Ag₂HgP₈ (P2₁/c, no. 14), at T = 300 K / ML-r2SCAN+rVV10 / lattice thermal conductivity κ_pure of isotopically pure material: 0.7 W m-1 K-1
amorphous Te43Sr37Ta20 oxide / ML-r²SCAN (remark: a learned potential made the glass) / estimated electronic band gap taking tail states into account: 3.0 eV
C₈H₁₄O₂N₂ (P1̄, no. 2), nitrogen vacancy / ML-r2SCAN with HSE06 band edges (remark: further charges may be stable) / (0/-) defect level above the top of the valence band: 4.8 eV
Y₂ZnPdIn₄ (Amm2, no. 38) / ML-r²SCAN / ħω_p: 3.3 eV
SrMg(100)/AgCu₂PS₄(110) junction / ML-r2SCAN+rVV10 (remark: this method failed a lab check) / ideal work of separation: 2.1 J/m²
I41/amd ScVO4(110) on R-3c Ba3W2O9(01-12) / ML-r2SCAN+rVV10 with HSE06 band edges / valence band offset (ScVO₄ relative to Ba₃W₂O₉): -0.5 eV
Hf₃In₂C₂ (C2/m, no. 12) / ML-r²SCAN / estimated electronic band gap: 0.0 eV
C₁₃H₁₉Br₂IO (P1̄, no. 2) / ML-r2SCAN+rVV10 / formation energy per atom: -0.1 eV per atom
Co₅RhTe₁₂ (C2/m, no. 12), interstitial cobalt diffusion, path: the easiest / ML-r2SCAN on a learned potential's paths / migration energy: 1.0 eV
TeO₃(011̄2)/CaTiSiO₅(100) junction / ML-r2SCAN+rVV10 (remark: this method failed a lab check) / ideal work of separation: 1.7 J/m²
LaPd₃ in contact with CdSe(0001) / ML-r²SCAN / areal energy density of the interface: -0.3 J/m²
Cs₂TeO₄ (Pnma, no. 62) / ML-r²SCAN / static relative permittivity: 7